Compound; Space group; System; Theory; Remark; Result
rock-salt LuN(100) grown on orthorhombic K2S3(010); -; -; ML-r2SCAN+rVV10 with HSE06 band edges; -; valence band offset (LuN relative to K2S3) 1.26 eV
LiInS2 (lithium indium sulfide); No. 15; Sn atom occupying an In lattice site, in the growth that favours it most; ML-r2SCAN with HSE06 band edges; further charges may be stable; defect formation energy at mid-gap -0.04 eV
amorphous Y50As39Ti11 oxynitride with 39% N; -; -; ML-r2SCAN; a learned potential made the glass; estimated bandgap with tail states 2.51 eV
ordered GaSb0.75As0.25; No. 215; Cu at an interstitial site; an ML model of the study of a defect (r2SCAN+rVV10, against HSE06's band edges); further charges may be stable; formation energy of the defect with the Fermi level at mid-gap, under growth conditions that favour it 1.24 eV
In0.5Ga0.5As0.9375P0.0625/Al0.375Ga0.625As0.1875P0.8125 interface grown on AlAs0.25Sb0.75(001); -; -; ML-HSE06 + spin-orbit coupling; this method failed a lab check; valence band offset (In0.5Ga0.5As0.9375P0.0625 relative to Al0.375Ga0.625As0.1875P0.8125) 0.14 eV
In0.5Ga0.5As/In0.125Al0.875As interface grown on Hg0.4375Mg0.5625Se(001); -; -; ML-HSE06 + spin-orbit coupling; this method failed a lab check; conduction band offset (In0.125Al0.875As relative to In0.5Ga0.5As) 0.75 eV
Ag4MgGa4; I4/mmm; -; ML-r2SCAN; -; plasma frequency 7.32 eV
ZnAuAsS3; Cm; (010) surface; ML-r2SCAN+rVV10; -; IP 5.75 eV
Co2TaSi2; No. 139; -; ML-r2SCAN, from the Fermi surface; -; direction-averaged plasma frequency 4.60 eV
Ti3Si/Si(001), with Ge segregation; -; -; ML-r2SCAN; -; interfacial energy γ 0.57 J/m^2
amorphous As88Sc12 oxynitride with 32% N; -; -; an ML model of a learned potential; -; mass density 4.06 g/cm3
InAsS3; No. 8; -; ML-HSE06; -; estimated bandgap energy 1.50 eV